Rough figures, taken from calculations and perturbed at random

Substitutional Al on the In sublattice paired with Al on the In site in bixbyite In2O3 in Ia-3 was studied in approximate HSE06, where its +1/0 thermodynamic level (from VBM) equals 0.84 eV. Fluorine substituting for oxygen next to substitutional hafnium on the lanthanum sublattice in hexagonal La2O3 was studied in approximate HSE06, where its ε(+1/-1) above the valence band maximum equals 4.91 eV. The 1NN complex of N on the O sublattice with the Ti_Zr substitutional defect in monoclinic ZrO2 was studied in approximate HSE06, where its -1/-2 charge-state transition energy above the VBM equals 4.08 eV. A Ba_Hf substitution next to lutetium on the hafnium site in monoclinic HfO2 in P21/c was studied in approximate HSE06 (remark: the host may rearrange around Ba_Hf–Lu_Hf(0); the host may rearrange around Ba_Hf–Lu_Hf(-1)), where its (0/-1) level measured from the valence band maximum equals 0.65 eV. A complex of C on the O sublattice and the C_O substitutional defect at nearest-neighbour separation in beta-Ga2O3 in C2/m was studied in approximate HSE06 (remark: C_O–C_O(+6) may not be converged; C_O–C_O(+4) may not be converged; the host may rearrange around C_O–C_O(+4); the host may rearrange around C_O–C_O(+6)), where its transition level above valence band (+6/+4) equals 0.81 eV. The 1NN complex of a vacancy on the La sublattice with the O vacancy in rhombohedral LaAlO3 in R-3c was studied in approximate HSE06, where its -1/-2 level relative to the VBM equals 4.23 eV. A carbon atom occupying a silicon site beside substitutional gold on the silicon sublattice in silicon was studied in approximate HSE06, where its thermodynamic +1/0 level above the valence band equals 0.49 eV. Within approximate HSE06, the Be_B-Mg_B pair in BN in F-43m is found to have a transition level above valence band (0/-1) of 0.27 eV. The B-on-Si substitution directly beside Al at a site normally held by Si in alpha-quartz SiO2 in P3221 was studied in approximate HSE06, where its transition level above valence band (-1/-2) equals 3.72 eV. Ge on Al's site next to Zr on Al's site in alpha-Al2O3 in R-3c was studied in approximate HSE06 (remark: some electrons of Ge_Al–Zr_Al(-3) may be the host's own), where its ε(-2/-3) − E_V equals 7.74 eV. A complex of the Sn_Ga substitutional defect and As on the Ga sublattice at nearest-neighbour separation in zinc-blende GaAs in F-43m was studied in approximate HSE06, where its transition level above valence band (+2/+1) equals 1.04 eV. Within approximate HSE06, Fe in place of one Ga atom next to a H_i interstitial in wurtzite GaN in P63mc is found to have a +1/0 ionization level above the VBM of 1.47 eV.